# Values estimated by a neural network for known or invented materials (not first-principles results)

When KBa₄(BO₃)₃ in #40 is calculated with ML-r²SCAN, the energy-harvesting figure of merit FOM_max is 0.5 GPa.